Estimated by a model fitted to DFT

rhombohedral CuAlO2 (11-20) covered by hexagonal ZrB2 (10-11) by ML-estimated r²SCAN+rVV10 (remark: this method failed a lab check: work of separation) -> work of separation 1.51 J/m²
tetragonal AgInS2 (101) covered by delafossite PtCoO2 (01-12) by ML-estimated r²SCAN+rVV10 (remark: this method failed a lab check: work of separation) -> work of separation 1.32 J/m²
β-Ta2N (10-10) covered by cubic HoTl (110) by ML-estimated r²SCAN+rVV10 -> work of separation 3.09 J/m²
fcc Cu (100) covered by body-centered cubic Nb (110) by ML-estimated r²SCAN+rVV10 -> work of separation 3.67 J/m²